Learned estimates of DFT results for materials that may not exist.

We ran ML-r2SCAN with HSE06 band edges on Pb_Bi in rhombohedral BiAlO3 in R3c, #161 (under the most favorable growth conditions for the defect) (remark: further charges may be stable) and found that its formation energy ΔEf with the Fermi level at the center of the bandgap is 0.26 eV. When Li_i in cubic BaO in Fm-3m, #225 is calculated with an ML model of the study of a defect (r2SCAN, against HSE06's band edges) (remark: further charges may be stable), the defect formation energy E_f (EF at midgap, most favorable chemical potentials) is -0.15 eV. When Li_Cd in monoclinic Cd3Se2S in Cc, #9 is calculated with an ML model of the study of a defect (r2SCAN+rVV10, against HSE06's band edges) (remark: further charges may be stable), the defect formation energy E_f (EF at midgap, most favorable chemical potentials) is 0.44 eV. We ran an ML model of the study of a defect (r2SCAN, against HSE06's band edges) on P_N in monoclinic C6H7N3 in P2_1/c, #14 (remark: further charges may be stable) and found that its defect formation energy E_f (EF at midgap, most favorable chemical potentials) is 1.87 eV. We ran ML-r2SCAN+rVV10 with HSE06 band edges on N_S in cubic Zn4S3O in P-43m, #215 (under the most favorable growth conditions for the defect) (remark: further charges may be stable) and found that its formation energy ΔEf with the Fermi level at the center of the bandgap is 2.00 eV. When Sn on Ba's site in Ba4GeAs2P2 in Cmme (in the growth that favours it most) is calculated with ML-r2SCAN with HSE06 band edges (remark: further charges may be stable), the formation energy ΔEf with the Fermi level at the center of the bandgap is 1.30 eV. We ran ML-r2SCAN with HSE06 band edges on Sn on Si's site in ZnSnSiO5 in P-1 (in the growth that favours it most) (remark: further charges may be stable) and found that its formation energy ΔEf with the Fermi level at the center of the bandgap is 1.53 eV. When N_Ge in hexagonal Ge3N4 in P6_3/m, #176 (under the most favorable growth conditions for the defect) is calculated with ML-r2SCAN with HSE06 band edges (remark: further charges may be stable), the formation energy ΔEf with the Fermi level at the center of the bandgap is 7.21 eV. We ran an ML model of the study of a defect (r2SCAN, against HSE06's band edges) on Br_i in trigonal BaBi2O6 in P-31m, #162 (remark: further charges may be stable) and found that its defect formation energy E_f (EF at midgap, most favorable chemical potentials) is 1.21 eV. We ran ML-r2SCAN with HSE06 band edges on Co_C in rhombohedral AgAlC2 in R-3m, #166 (under the most favorable growth conditions for the defect) (remark: further charges may be stable) and found that its formation energy ΔEf with the Fermi level at the center of the bandgap is 3.30 eV. We ran ML-r2SCAN with HSE06 band edges on O on P's site in Cu4SiP8 in I41/a (in the growth that favours it most) (remark: further charges may be stable) and found that its formation energy ΔEf with the Fermi level at the center of the bandgap is 2.53 eV. When Al_Mg in L-Mg2NF (under the most favorable growth conditions for the defect) is calculated with ML-r2SCAN with HSE06 band edges (remark: further charges may be stable), the formation energy ΔEf with the Fermi level at the center of the bandgap is 0.49 eV. When F on S's site in CdIn4As4S in R3m (in the growth that favours it most) is calculated with ML-r2SCAN+rVV10 with HSE06 band edges (remark: further charges may be stable), the formation energy ΔEf with the Fermi level at the center of the bandgap is 0.74 eV. When interstitial H in Cu3TaTe4 in P-43m is calculated with an ML model of the study of a defect (r2SCAN+rVV10, against HSE06's band edges) (remark: further charges may be stable), the defect formation energy E_f (EF at midgap, most favorable chemical potentials) is 1.79 eV. We ran ML-r2SCAN+rVV10 with HSE06 band edges on Co on Zn's site in Zn4TeSe3 in R3m (in the growth that favours it most) (remark: further charges may be stable) and found that its formation energy ΔEf with the Fermi level at the center of the bandgap is 0.15 eV. When interstitial B in IrN2 in P21/c is calculated with an ML model of the study of a defect (r2SCAN, against HSE06's band edges) (remark: further charges may be stable), the defect formation energy E_f (EF at midgap, most favorable chemical potentials) is 6.12 eV.